Machine-learning estimates, not calculations

Calculations on P on As's site next to interstitial Li in zinc-blende GaAs [F-43m] with surrogate HSE06 yield an energy lowering upon pairing, P_As(0) + Li_i(+1) → P_As–Li_i(+1) of -0.07 eV.
Calculations on the Al_Ga-Te_N complex in wurtzite GaN [P63mc] with estimated HSE06 (remark: shallow levels aren't counted) yield a ε(+2/+1) referenced to the valence band edge of 0.18 eV.